Surrogate-model predictions for real and hypothetical materials (not simulated directly):

Q: What does ML-r2SCAN give for amorphous W58P42 (remark: a learned potential made the glass)?
A: The density is 13.19 g/cm³.

Q: What does ML-r2SCAN+rVV10 give for glassy Ge0.45Al0.45W0.1O1.87 (remark: a learned potential made the glass)?
A: The density is 4.01 g/cm³.